formula & symmetry & functional & refractive index at 589 nm (along c) \\
\hline
trigonal Ba3MgTa2O9 & P-3m1 & ML-r2SCAN shifted to the HSE06 gap & 2.06 \\